Q: What does ML-r2SCAN meta-GGA give for amorphous Y66As34 oxynitride with 24% N (remark: a learned potential made the glass)?
A: The E<sub>form</sub> is -2.68 eV per atom.

Q: What does ML-r2SCAN meta-GGA give for Zn<sub>2</sub>In<sub>6</sub>Cu<sub>9</sub>Pt<sub>19</sub> [No. 87]?
A: The resistivity ρ at 300 K is 8.0 μΩ·cm.